## hexagonal cesium platinide (Cs₂Pt) (P6₃/mmc, no. 194), Naᵢ, growth conditions giving the lowest defect formation energy
ML-r2SCAN+rVV10 with HSE06 band edges results
remark: further charges may be stable
formation energy for E_F in the middle of the band gap: 0.70 eV

## orthorhombic Ba₂CaSe₃ (Fddd, no. 70), Se_Ba
ML-HSE06 hybrid DFT results
remark: further charges may be stable
(0/-) thermodynamic transition level above the valence band edge: 1.64 eV